Estimates, from a fitted model

Columns: ML-estimated index of refraction; ML-estimated Debye temperature θ_D [K]; ML-estimated atomic volume [Å^3]
SrAlO3 1.84, 560, 11.25
Nd2H4S2O12Cu 1.69, 380, 11.05
Cu2ZnO3 (Cc, No. 9) 2.59, 350, 10.51
ScI2.7Br0.3 2.26, 140, 37.8
Cs5In3Se7 2.09, 130, 37.9
CdH2 2.13, 240, 12.43
Fe0.975Co0.0162Mn0.0018Mg0.005Sr0.002CO3 1.83, 510, 9.88
AsCuMo2ClO6 (P21/c, No. 14) 2.27, 300, 14.67
NaS3V 2.61, 240, 21.4
Ba3CeHgN4 3.09, 230, 21.7
TeO2.85C0.15 2.01, 290, 13.74
LiSc(GeO3)2 1.79, 520, 11.79
K2FeAgF6 1.52, 290, 15.49
RbTi0.85Sn0.15PO5 1.83, 470, 14.17
CoIK2O2 1.77, 200, 25.1
CaMg(GeO3)2 1.78, 520, 11.73
Li0.98Cs0.02F 1.38, 650, 8.63
BaGd4Si4O15 1.80, 440, 13.11
Cd2ReCl6 1.94, 150, 25.0
Rb3BiCl6 1.68, 150, 33.8
BaBr1.95Cl0.05O7H2 1.68, 250, 14.51
Sr3Al2Ge3O12 1.78, 570, 11.98
AgScSe2 (C2/c, No. 15) 3.23, 220, 22.1
Li2SnCl4 1.87, 220, 23.0